Estimated by a model fitted to DFT

Formula & Method & Remark & Work per unit area to separate the interface into two free surfaces [J/m^2] \\
\hline
P6/mmm AlB2(10-11) on Fm-3m Ir(111) & ML-predicted r2SCAN+rVV10 & - & 4.2 \\
P21/m HfSe3(001) on Fm-3m NaCl(100) & ML-predicted r2SCAN+rVV10 & - & 0.2 \\
P42/mnm MgSb2O6(100) on R-3m NaInSe2(10-14) & ML-predicted r2SCAN+rVV10 & - & 0.4 \\
cubic TaN(100) on scheelite-type ZrGeO4(001) & ML-predicted r2SCAN+rVV10 & this method failed a lab check: work of separation & 1.8 \\
hexagonal TaS2(0001) on cubic GaAs(100) & ML-predicted r2SCAN+rVV10 & this method failed a lab check: work of separation & 0.6 \\
CrB-type TaB(111) on bcc Ta(110) & ML-predicted r2SCAN+rVV10 & - & 5.4 \\
Pm-3m NdZn(110) on Pnma K2SO4(100) & ML-predicted r2SCAN+rVV10 & this method failed a lab check: work of separation & 0.5 \\
P63/mmc Nb2AlC(0001) on C2/m TaAs2(10-1) & ML-predicted r2SCAN+rVV10 & - & 3.3 \\
orthorhombic Bi2GeO5(100) on cubic SrTiO3(100) & ML-predicted r2SCAN+rVV10 & - & 1.8 \\
tetragonal Ni2B(110) on cubic LuPd(111) & ML-predicted r2SCAN+rVV10 & - & 3.8 \\
I4/mmm TiH2(101) on P63mc GaN(0001)A & ML-predicted r2SCAN+rVV10 & this method failed a lab check: work of separation & 3 \\
Fm-3m Pb(111) on Fm-3m Ir(100) & ML-predicted r2SCAN+rVV10 & - & 3.4 \\
fcc Ag(111) on rhombohedral NaNO3(10-11) & ML-predicted r2SCAN+rVV10 & this method failed a lab check: work of separation & 0.3 \\
tetragonal TaO2(101) on hexagonal MoN(10-11) & ML-predicted r2SCAN+rVV10 & - & 2.9 \\
P63/mmc Be(0001) on Cmc21 Ca3Ti2O7(100) & ML-predicted r2SCAN+rVV10 & this method failed a lab check: work of separation & 1.3 \\
hexagonal V2AlC(0001) on hexagonal Nb5N6(10-12) & ML-predicted r2SCAN+rVV10 & - & 3.7 \\